At the ML-r²SCAN level, CuGa3As2Se2 (Fmm2) (temperature: 300) shows an isotopically pure average lattice thermal conductivity at 300 K (r2SCAN, BTE) of 11.7 W/m-K. According to ML-r2SCAN+U, the potassium lithium thorium oxide KLiTh2O5 (I4/mcm) (temperature: 300 K) has a κ_lat without phonon-isotope scattering of 3.7 W/m-K.